# A fitted model's guesses (not calculations)

With ML-r²SCAN, we obtain for non-crystalline Co–Ti–B (61 at.% Co, 21 at.% Ti and 18 at.% B) (remark: a learned potential made the glass) a ρ of 7.38 g/cc.